These calculated values have been blurred a little, so none is exact

approximate HSE06 hybrid DFT gives a pair made of S substituting for O and an interstitial H atom in monoclinic HfO2 (remark: a level of S_O–H_i may be missing) a transition level above valence band (+1/-1) of 4.48 eV.

approximate HSE06 hybrid DFT predicts that B on C's site next to a vacancy of C in 3C-SiC (F-43m) has a transition level above valence band (0/-1) of 2.03 eV.

approximate HSE06 hybrid DFT gives F on N's site next to Mg on Ga's site in wurtzite GaN (P63mc) a transition level above valence band (+1/-1) of 2.9 eV.